Machine-learning estimates for real and hypothetical materials.

Fe2Te2S (Cc), at 300 K by ML-r2SCAN+rVV10 -> κL (isotopically pure) 2.80 W m⁻¹ K⁻¹
ordered Sn0.025Ge0.625Si0.35 (P-4) by ML-r²SCAN -> direction-averaged phonon thermal conductivity of the isotopically pure crystal at 300 K from the Boltzmann transport equation with r2SCAN 39 W m⁻¹ K⁻¹
CuSnF6 (R-3), at 300 K by ML-r2SCAN+U -> κL (isotopically pure) 4.5 W m⁻¹ K⁻¹
Cu2CdGeS4 (Pc), at 300 K by ML-r²SCAN -> κL (isotopically pure) 3.8 W m⁻¹ K⁻¹
B3AlO6 (P-421m), at 300 K by ML-r2SCAN+U -> κL (isotopically pure) 26.5 W m⁻¹ K⁻¹
RbBaCaH3S (P4/nmm) by ML-r²SCAN -> direction-averaged phonon thermal conductivity of the isotopically pure crystal at 300 K from the Boltzmann transport equation with r2SCAN 2.53 W m⁻¹ K⁻¹
CaLaAgSeS2 (Pnma) by ML-r²SCAN -> direction-averaged phonon thermal conductivity of the isotopically pure crystal at 300 K from the Boltzmann transport equation with r2SCAN 1.17 W m⁻¹ K⁻¹
Rb2CoRh2S4 (Fmmm), at 300 K by ML-r²SCAN -> κL (isotopically pure) 2.08 W m⁻¹ K⁻¹
Cu2ZnPdO4 (Cmmm), at 300 K by ML-r²SCAN -> κL (isotopically pure) 14.4 W m⁻¹ K⁻¹
Nd3LaO6 (Cmc21), at 300 K by ML-r²SCAN -> κL (isotopically pure) 3.6 W m⁻¹ K⁻¹
HoVNi2O6 (R3), at 300 K by ML-r2SCAN+U -> κL (isotopically pure) 4.3 W m⁻¹ K⁻¹
Y3Si2Se8I (C2/c), at 300 K by ML-r²SCAN -> κL (isotopically pure) 0.58 W m⁻¹ K⁻¹
ordered Ba0.5Ca1.5Ge (Pmc21), at 300 K by ML-r²SCAN -> κL (isotopically pure) 1.17 W m⁻¹ K⁻¹
MgGa2SnO6 (Pna21), at 300 K by ML-r²SCAN -> κL (isotopically pure) 3.22 W m⁻¹ K⁻¹
Cu3GeO2(VO4)2 (P21/m), at 300 K by ML-r²SCAN -> κL (isotopically pure) 2.57 W m⁻¹ K⁻¹
ordered MgSiSb1.5P0.5 (C2) by ML-r²SCAN -> direction-averaged phonon thermal conductivity of the isotopically pure crystal at 300 K from the Boltzmann transport equation with r2SCAN 10.7 W m⁻¹ K⁻¹
Cu3TaSe2S2 (Cmm2), at 300 K by ML-r²SCAN -> κL (isotopically pure) 5.0 W m⁻¹ K⁻¹
Ge(SeO4)2 (C2/m), at 300 K by ML-r²SCAN -> κL (isotopically pure) 3.8 W m⁻¹ K⁻¹
Sr3Lu4O9 (R3), at 300 K by ML-r²SCAN -> κL (isotopically pure) 3.4 W m⁻¹ K⁻¹
BaNbO2N (P4mm), at 300 K by ML-r²SCAN -> κL (isotopically pure) 9.3 W m⁻¹ K⁻¹
Ca5Cu2N4 (P4/ncc) by ML-r²SCAN -> direction-averaged phonon thermal conductivity of the isotopically pure crystal at 300 K from the Boltzmann transport equation with r2SCAN 5.0 W m⁻¹ K⁻¹
C4H8B8N2 (C2/c), at 300 K by ML-r2SCAN+rVV10 -> κL (isotopically pure) 3.8 W m⁻¹ K⁻¹
AgAsS2 (P-1), at 300 K by ML-r²SCAN -> κL (isotopically pure) 0.79 W m⁻¹ K⁻¹
Eu2MgGeTe4 (I-4), temperature: 300 by ML-r2SCAN+rVV10 -> direction-averaged phonon thermal conductivity of the isotopically pure crystal at 300 K from the Boltzmann transport equation with r2SCAN 0.66 W m⁻¹ K⁻¹
NaBS4O14 (P21/c) by ML-r²SCAN -> direction-averaged phonon thermal conductivity of the isotopically pure crystal at 300 K from the Boltzmann transport equation with r2SCAN 0.98 W m⁻¹ K⁻¹
Zn2SiO4 (I-42m) by ML-r²SCAN -> direction-averaged phonon thermal conductivity of the isotopically pure crystal at 300 K from the Boltzmann transport equation with r2SCAN 17.3 W m⁻¹ K⁻¹
InAcO3 (P21/m) by ML-r²SCAN -> direction-averaged phonon thermal conductivity of the isotopically pure crystal at 300 K from the Boltzmann transport equation with r2SCAN 6.8 W m⁻¹ K⁻¹
YCu2ScCl4 (P2/m), at 300 K by ML-r2SCAN+rVV10 -> κL (isotopically pure) 1.96 W m⁻¹ K⁻¹
BeGa2S4 (Fd-3m), temperature: 300 by ML-r²SCAN -> direction-averaged phonon thermal conductivity of the isotopically pure crystal at 300 K from the Boltzmann transport equation with r2SCAN 5.6 W m⁻¹ K⁻¹
GaAsS4 (I-4), temperature: 300 by ML-r2SCAN+rVV10 -> direction-averaged phonon thermal conductivity of the isotopically pure crystal at 300 K from the Boltzmann transport equation with r2SCAN 5.6 W m⁻¹ K⁻¹
In5As3Se3 (Pmm2), at 300 K by ML-r2SCAN+rVV10 -> κL (isotopically pure) 3.4 W m⁻¹ K⁻¹
Ca5Ta4O15 (P321), at 300 K by ML-r²SCAN -> κL (isotopically pure) 1.97 W m⁻¹ K⁻¹